Compound & Symmetry & Case & Functional & γ$_{surf}$ [J/m2] \\
\hline
BaSrAg$_{2}$O$_{4}$ & #123 & (102) face & ML-DFT-r2SCAN & 0.80 \\